- RbPt3Pd5Ga (Pmmn), (011) surface: ML-r2SCAN+rVV10 surface formation energy 1.27 J/m2
- rhombohedral Cr2GeVTe6 (R3): ML-r2SCAN+rVV10 plasma frequency ωp 1.31 eV
- tetragonal AgCuSb2 (P42/ncm): ML-r2SCAN+rVV10 predicted electronic band gap 0.00 eV
- amorphous HfO2/Sc2O3-doped ZrO2 (15.3 mol% HfO2 and 2 mol% Sc2O3): ML-r2SCAN (remark: a learned potential made the glass) ε(0) 23.4